Estimates, from a fitted model

For each compound: ML-estimated atomic volume Ω [Å³]; ML-estimated formation enthalpy [eV/atom]
Sr2Rb2W3O12 16.48, -2.58
AsC3NCl2O3 17.98, -0.54
Rb5Hf2MgH2F17 15.75, -3.39
CsCdAs2H3SiO10 13.18, -1.75
CoGeAg2O4 13.38, -1.13
Gd2Al3Ge2 [C2/m, monoclinic] 20.0, -0.63
La0.95Pb0.05MnO3 12.12, -2.93
H12Pt2I4N2O5F2 14.67, -0.71